Rough figures, taken from calculations and perturbed at random

compound & symmetry & system & theory & result \\
\hline
wurtzite AlN & #186 & Be_Al-V_N pair & approximate DFT-HSE06 & complex binding energy ((Be_Al–V_N)•• from Be_Al× + V_N••, positive = bound) 2.58 eV \\
h-BN & - & Al_B-C_B pair & approximate DFT-HSE06 & complex binding energy ((Al_B–C_B)• from Al_B× + C_B•, positive = bound) 0.45 eV \\
4H-SiC & P63mc & interstitial F next to interstitial O & approximate DFT-HSE06 & complex binding energy (neutral defects, positive = bound) 2.23 eV \\